Estimated by a model fitted to DFT

Substitutional C on the O sublattice diffusing with a O vacancy [+2] in quartz-type GeO2 was studied in estimated r2SCAN, where its migration energy equals 2.85 eV. Within estimated r2SCAN, As migration by the vacancy mechanism in ZnO in P63mc (wurtzite, on Zn's site, paired with a vacancy of Zn, charge +1) is found to have a migration barrier of 2.14 eV. Within surrogate HSE06, Ga-site Mn with an adjacent Ga vacancy in charge state -3 in zinc-blende GaAs is found to have a migration barrier of 1.96 eV. Within ML-predicted r2SCAN, vacancy-assisted Pd on Si sites (with V_Si) in TiSi2 (C54) is found to have a kinetic barrier to long-range diffusion of 1.19 eV. Al hopping via vacancies in ZrO2 in P42/nmc (tetragonal, on Zr's site, paired with a vacancy of Zr, charge -5) was studied in surrogate HSE06, where its long-range migration barrier equals 2.89 eV. Arsenic hopping via vacancies in Al2O3 in C2/m (θ-phase, on O's site, paired with a vacancy of O, charge +1) was studied in ML-r2SCAN, where its migration energy equals 2.86 eV. Within ML-r2SCAN, the +1 state of Sb_int in zircon, ZrSiO4 is found to have a migration barrier of 0.57 eV. S hopping via vacancies in Y3Al5O12 in Ia-3d (garnet, on O's site, paired with a vacancy of O, charge +2) was studied in ML-r2SCAN, where its migration enthalpy equals 1.9 eV. Within ML-estimated r2SCAN, migration of interstitial Ge in Sc2O3 in Ia-3 (bixbyite, charge +4) is found to have a long-range migration barrier of 2.01 eV. Within surrogate HSE06, the Cr_C-V_C pair [-1] in C in Fd-3m (diamond-cubic) is found to have a long-range migration barrier of 7.5 eV. The S_F–V_F complex in charge state 0 in YF3 in Pnma (orthorhombic) was studied in ML-r2SCAN, where its migration barrier equals 1.16 eV. Interstitial nickel diffusion in MoS2 in P63/mmc (bulk 2H, charge +2) was studied in estimated r2SCAN, where its migration barrier equals 1.02 eV.